Within ML-r²SCAN+rVV10 with HSE06 band edges, cubic Ag(110)/trigonal BaMg₂As₂(101̄1) (remark: this method failed a lab check) is found to have an n-type barrier height of 0.5 eV.